amorphous Te0.69Si0.16As0.15 by ML-r²SCAN with HSE06's shift (remark: a learned potential made the glass; this method failed a lab check) => predicted Tauc gap 0.79 eV
amorphous Ba33Si27Zr22La18 oxide by ML-r²SCAN with HSE06's shift (remark: a learned potential made the glass; this method failed a lab check) => predicted Tauc gap 5.48 eV
amorphous silicon magnesium boron oxynitride (Mg/(Si+Mg+B) = 0.14, B/(Si+Mg+B) = 0.1, N/(N+O) = 0.25) by ML-r²SCAN with HSE06's shift (remark: a learned potential made the glass; this method failed a lab check) => predicted Tauc gap 5.66 eV
amorphous Si0.71Zr0.11Ca0.11B0.07O1.86 by ML-r²SCAN with HSE06's shift (remark: a learned potential made the glass; this method failed a lab check) => predicted Tauc gap 6.06 eV
amorphous Se0.54Si0.37As0.09 by ML-r²SCAN with HSE06's shift (remark: a learned potential made the glass; this method failed a lab check) => predicted Tauc gap 2.28 eV
amorphous Bi72Te28 oxide by ML-r²SCAN with HSE06's shift (remark: a learned potential made the glass; this method failed a lab check) => predicted Tauc gap 3.30 eV
amorphous Al0.88Ti0.07In0.05O1.53 by ML-r²SCAN with HSE06's shift (remark: a learned potential made the glass; this method failed a lab check) => predicted Tauc gap 4.37 eV
amorphous Ta0.67Ga0.27La0.06O2.17 by ML-r²SCAN with HSE06's shift (remark: a learned potential made the glass; this method failed a lab check) => predicted Tauc gap 4.83 eV